Surrogate-model predictions for possibly hypothetical materials (not calculations)

With ML-r²SCAN, we obtain for SmCuTl (space group P63/mmc) a Debye sound velocity vD of 2.11 km s⁻¹. Calculations on monoclinic ScF₃ (scandium fluoride) (space group No. 12) with ML-r²SCAN+U+rVV10 and HSE06 yield an intensity of the strongest IR band of 531 km/mol.